Machine-learning estimates, not calculations

ML-r2SCAN+rVV10 predicts that a film of cubic C(110) on cubic Ag$_3$PO$_4$(110) has a work of separation of 2.6 J/m².
ML-r2SCAN+rVV10 predicts that Fm-3m PtSn2(110) on Pnma CaH2(100) (remark: this method failed a lab check: work of separation) has a work of separation of 0.87 J/m².